AuAl2/Si(110) metal-semiconductor junction by ML-r2SCAN with HSE06 band edges (remark: this method failed a lab check) => electron barrier 0.70 eV
Ru2P/GaN(0001) metal-semiconductor junction by ML-r2SCAN with HSE06 band edges (remark: this method failed a lab check) => electron barrier 0.92 eV
NiGe/H-terminated diamond(110) metal-semiconductor junction by ML-r2SCAN with HSE06 band edges (remark: this method failed a lab check) => electron barrier 4.91 eV
YCu5/AlN(0001) metal-semiconductor junction by ML-r2SCAN with HSE06 band edges (remark: this method failed a lab check) => electron barrier 2.77 eV
Mg2La/SiGe(001) metal-semiconductor junction by ML-r2SCAN with HSE06 band edges (remark: this method failed a lab check) => electron barrier 0.35 eV
Ta2Co/3C-SiC(001) metal-semiconductor junction by ML-r2SCAN with HSE06 band edges (remark: this method failed a lab check) => electron barrier 0.51 eV
Mg/GaN(0001) metal-semiconductor junction by ML-r2SCAN with HSE06 band edges (remark: this method failed a lab check) => electron barrier 0.75 eV
AuGa2/AlN(000-1) metal-semiconductor junction by ML-r2SCAN with HSE06 band edges (remark: this method failed a lab check) => electron barrier 2.66 eV
YSe/InGaP2(110) metal-semiconductor junction by ML-r2SCAN with HSE06 band edges (remark: this method failed a lab check) => electron barrier 0.89 eV
Ni3B/ZnO(0001) metal-semiconductor junction by ML-r2SCAN with HSE06 band edges (remark: this method failed a lab check) => electron barrier -0.06 eV
Ti/4H-SiC(000-1) metal-semiconductor junction by ML-r2SCAN with HSE06 band edges (remark: this method failed a lab check) => electron barrier 0.65 eV
Yb3Ge5 on ZnO(0001) by ML-r2SCAN with HSE06 band edges (remark: this method failed a lab check) => electron barrier -0.48 eV
ZrGe/InGaAs2(001) metal-semiconductor junction by ML-r2SCAN with HSE06 band edges (remark: this method failed a lab check) => electron barrier -0.12 eV
Ni3Ge on β-Ga2O3(100) by ML-r2SCAN with HSE06 band edges (remark: this method failed a lab check) => electron barrier 0.45 eV
Ca5Si3/Ge(001) metal-semiconductor junction by ML-r2SCAN with HSE06 band edges (remark: this method failed a lab check) => electron barrier 0.45 eV
Y5Si3/ZnTe(001) metal-semiconductor junction by ML-r2SCAN with HSE06 band edges (remark: this method failed a lab check) => electron barrier 0.74 eV
YRh5/AlGaAs2(110) metal-semiconductor junction by ML-r2SCAN with HSE06 band edges (remark: this method failed a lab check) => electron barrier 0.87 eV
YSi on AlGaN2(0001) by ML-r2SCAN with HSE06 band edges (remark: this method failed a lab check) => electron barrier 0.84 eV
Mg on AlGaN2(0001) by ML-r2SCAN with HSE06 band edges (remark: this method failed a lab check) => electron barrier 1.17 eV
Re2P/CdZnTe2(001) metal-semiconductor junction by ML-r2SCAN with HSE06 band edges (remark: this method failed a lab check) => electron barrier 0.84 eV
CaAg/CdSe(0001) metal-semiconductor junction by ML-r2SCAN with HSE06 band edges (remark: this method failed a lab check) => electron barrier -0.54 eV
TiSb2/CdTe(001) metal-semiconductor junction by ML-r2SCAN with HSE06 band edges (remark: this method failed a lab check) => electron barrier 0.42 eV
ZrPd3/Si(001) metal-semiconductor junction, with Sb segregated at the interface by ML-r2SCAN with HSE06 band edges (remark: this method failed a lab check) => electron barrier 0.40 eV
Mo3Ga on CdS(10-10) by ML-r2SCAN with HSE06 band edges (remark: this method failed a lab check) => electron barrier 0.19 eV
V3Pd/4H-SiC(000-1) metal-semiconductor junction by ML-r2SCAN with HSE06 band edges (remark: this method failed a lab check) => electron barrier 1.23 eV
Yb3Si5/AlN(0001) metal-semiconductor junction by ML-r2SCAN with HSE06 band edges (remark: this method failed a lab check) => electron barrier 2.39 eV
PtSi on ZnO(000-1) by ML-r2SCAN with HSE06 band edges (remark: this method failed a lab check) => electron barrier 0.26 eV
Er2Pt/SiGe(110) metal-semiconductor junction by ML-r2SCAN with HSE06 band edges (remark: this method failed a lab check; 4f levels left out) => electron barrier 0.59 eV
TiSb2 on InAs(001) by ML-r2SCAN with HSE06 band edges (remark: this method failed a lab check) => electron barrier -0.44 eV
V3Pt/In2AsP(110) metal-semiconductor junction by ML-r2SCAN with HSE06 band edges (remark: this method failed a lab check) => electron barrier -0.05 eV
La5Si3/4H-SiC(0001) metal-semiconductor junction by ML-r2SCAN with HSE06 band edges (remark: this method failed a lab check) => electron barrier 1.06 eV
YCu2/GaSb(110) metal-semiconductor junction by ML-r2SCAN with HSE06 band edges (remark: this method failed a lab check) => electron barrier 0.20 eV